Surrogate-model predictions

{"compound": "TaIrTe4 (001)/Cu2CdSiS4 (010) interface", "method": "estimated r2SCAN+rVV10", "remark": "this method failed a lab check: work of separation", "work of interfacial separation [J/m²]": 0.4}